Output of a DFT surrogate (not calculations):

compound; symmetry; case; method; remark; result
Br2GeSr3; Immm, #71; -; ML-hybrid DFT (HSE06); -; predicted energy gap 0.4 eV
Al2C2Mg; P-3m1, #164; -; ML-DFT (r2SCAN); -; effective mass (holes) 0.8 mₑ
Ag18Bi5IrSe18; P1; -; ML-r²SCAN+rVV10; -; average electron effective mass 0.6 mₑ
amorphous SiO2/HfO2 interface modified by an oxide layer of 50 at.% Ge and 50 at.% Pa on a cation basis; -; -; ML-DFT (r2SCAN); "a learned potential made the glass; this method failed a lab check; the HfO2 is largely crystalline"; Vth shift -0.18 V
InxGa1−xP (x = 0.625)/InP heterojunction grown on GaAs(001); -; -; ML-HSE06 with spin–orbit coupling; this method failed a lab check; valence band offset (In0.625Ga0.375P relative to InP) -0.1 eV
C4HfV3; P-3m1, #164; (10-12) slab; ML-DFT (r2SCAN); -; electron work function 4.0 eV
amorphous Zr38Ge17Te45; -; -; ML-r²SCAN+rVV10; a learned potential made the glass; energy of formation ΔEf -0.6 eV per atom
LuSiTi; P4/nmm, #129; -; ML-DFT (r2SCAN); -; ρ(300 K) 37 μΩ·cm
Cu2O4Si; I-42m, #121; V_O, under the most favorable growth conditions for the defect; ML-r²SCAN with HSE06 band edges; further charges may be stable; defect formation energy with EF halfway between the VBM and CBM 1.8 eV
TaC (100) (Fm-3m)/In2Ge2O7 (010) (C2/m); -; -; ML-r²SCAN+rVV10; this method failed a lab check; work of separation W_sep 1.7 J/m2
Bi2Ce2O13Rh4; I4/m, #87; -; ML-r²SCAN+rVV10; -; predicted energy gap 0.5 eV
MnF3·3H2O; P21/c, #14; (11-3) slab; ML-r²SCAN+U; -; surface energy 0.3 J/m2
Fe3Li; P63/mmc, #194; -; ML-DFT (r2SCAN); -; modulus of rigidity 44 GPa
Sn (100)/scheelite-type CaWO4 (001); -; -; ML-r²SCAN+rVV10 with HSE06 band edges; -; n-type barrier height 1.2 eV
MgSiN2 (010) (Pna21)/SnO2 (100) (P42/mnm) junction, coincidence cell 2; -; -; ML-r²SCAN+rVV10 with HSE06 band edges; -; valence band offset (MgSiN2 relative to SnO2) 1.3 eV
CsMnSb2Te7; C2, #5; -; ML-r²SCAN+rVV10; -; Drude plasma frequency 1.5 eV